Estimates from a network trained on simulations for real and hypothetical materials:

[ML-DFT (r2SCAN)] hexagonal SrZn2 intermetallic (space group P63/mmc), zinc–strontium anti-site defect pair, charge: 0: antisite pair formation energy (nearby sites) = 2.05 eV
[ML-DFT (r2SCAN)] tetragonal nickel bismuth oxide Ni2BiO2 (space group I4/mmm), bismuth–nickel anti-site defect pair, charge: 0: antisite pair formation energy (nearby sites) = 2.84 eV
[ML-DFT (r2SCAN)] cubic Mn3Al4 intermetallic (space group Ia-3d), aluminum–manganese anti-site defect pair, charge: 0: antisite pair formation energy (nearby sites) = 0.56 eV
[ML-DFT (r2SCAN)] In6Sn7 (space group R-3m), Sn and In on each other's sites, charge: 0: antisite pair formation energy (nearby sites) = 0.07 eV